Task: estimate the ML-HSE06+SOC result for In₀.₆₂₅Ga₀.₃₇₅As₀.₇₅Sb₀.₂₅/GaSb₀.₆₂₅As₀.₃₇₅, strained to InP (001) (remark: this method failed a lab check).
Answer: valence band offset ΔEv (positive if lower in the second layer) -0.14 eV

Task: estimate the ML-HSE06+SOC result for GaAs/GaP₀.₅₆₂₅As₀.₄₃₇₅, strained to Zn₀.₀₆₂₅Cd₀.₉₃₇₅S (001) (remark: this method failed a lab check).
Answer: valence band offset ΔEv (positive if lower in the second layer) 0.13 eV

Q: What does ML-HSE06+SOC give for Ga₀.₃₁₂₅Al₀.₆₈₇₅As/In₀.₃₁₂₅Ga₀.₆₈₇₅As₀.₄₃₇₅P₀.₅₆₂₅, strained to GaAs (001) (remark: this method failed a lab check)?
A: The valence band offset ΔEv (positive if lower in the second layer) is -0.17 eV.

Task: estimate the ML-HSE06+SOC result for ZnSe/ZnTe₀.₆₂₅Se₀.₃₇₅, strained to InAs (110) (remark: this method failed a lab check).
Answer: valence band offset ΔEv (positive if lower in the second layer) -0.42 eV

Q: What does ML-HSE06+SOC give for InP₀.₂₅As₀.₇₅/Cd₀.₃₇₅Zn₀.₆₂₅Se, strained to InP (110) (remark: this method failed a lab check)?
A: The valence band offset ΔEv (positive if lower in the second layer) is 0.93 eV.

Q: What does ML-HSE06+SOC give for In0.6875Ga0.3125As0.375P0.625/Al0.3125Ga0.6875As0.5Sb0.5 on GaAs(001) (remark: this method failed a lab check)?
A: The valence band offset ΔEv (positive if lower in the second layer) is -0.62 eV.

Q: What does ML-HSE06+SOC give for AlP₀.₀₆₂₅As₀.₉₃₇₅/InAs, strained to InP (001) (remark: this method failed a lab check)?
A: The valence band offset ΔEv (positive if lower in the second layer) is -0.53 eV.

Task: estimate the ML-HSE06+SOC result for Ga₀.₅Al₀.₅As/In₀.₁₂₅Al₀.₆₂₅Ga₀.₂₅As₀.₄₃₇₅Sb₀.₅₆₂₅, strained to GaAs₀.₇₅P₀.₂₅ (110) (remark: this method failed a lab check).
Answer: valence band offset ΔEv (positive if lower in the second layer) -0.85 eV

Task: estimate the ML-HSE06+SOC result for AlAs0.125P0.8125Sb0.0625/In0.1875Al0.8125P on GaAs(001) (remark: this method failed a lab check).
Answer: valence band offset ΔEv (positive if lower in the second layer) 0.23 eV

Task: estimate the ML-HSE06+SOC result for Ga₀.₇₅In₀.₂₅As/In₀.₂₅Al₀.₁₈₇₅Ga₀.₅₆₂₅Sb, strained to InP (001) (remark: this method failed a lab check).
Answer: valence band offset ΔEv (positive if lower in the second layer) -0.76 eV

Task: estimate the ML-HSE06+SOC result for Ga₀.₉₃₇₅In₀.₀₆₂₅N/In₀.₃₁₂₅Al₀.₄₃₇₅Ga₀.₂₅N, strained to In₀.₁₂₅Al₀.₈₇₅N (101̄0) (remark: this method failed a lab check).
Answer: valence band offset ΔEv (positive if lower in the second layer) -0.02 eV

Task: estimate the ML-HSE06+SOC result for Al₀.₈₁₂₅In₀.₁₈₇₅As/In₀.₁₂₅Al₀.₇₅Ga₀.₁₂₅P, strained to Al₀.₆₈₇₅Ga₀.₃₁₂₅As (001) (remark: this method failed a lab check).
Answer: valence band offset ΔEv (positive if lower in the second layer) 0.39 eV

Task: estimate the ML-HSE06+SOC result for InN/Cd0.0625Zn0.9375O on Mg0.25Zn0.75O(0001) (remark: this method failed a lab check).
Answer: valence band offset ΔEv (positive if lower in the second layer) 0.65 eV

Task: estimate the ML-HSE06+SOC result for Sn₀.₀₃₁₂₅Si₀.₉₆₈₇₅/GaAs, strained to ZnS (110) (remark: this method failed a lab check).
Answer: valence band offset ΔEv (positive if lower in the second layer) -0.29 eV

Task: estimate the ML-HSE06+SOC result for In0.875Ga0.125As0.125P0.875/In0.125Ga0.875Sb on InP(001) (remark: this method failed a lab check).
Answer: valence band offset ΔEv (positive if lower in the second layer) -1.23 eV

Q: What does ML-HSE06+SOC give for AlSb/In0.5625Al0.4375As0.875Sb0.125 on GaSb(001) (remark: this method failed a lab check)?
A: The valence band offset ΔEv (positive if lower in the second layer) is 0.20 eV.